At the ML-DFT (r2SCAN) level, amorphous Ta41Si38S21 oxynitride with 29% N (remark: a learned potential made the glass) shows a ΔEf of -2.21 eV atom⁻¹.
According to ML-hybrid DFT (HSE06), a Sr substitutional on Ag in AgZnInSe3 (space group Cm, #8) (remark: further charges may be stable) has a (0/1+) defect level above the top of the valence band of 0.93 eV.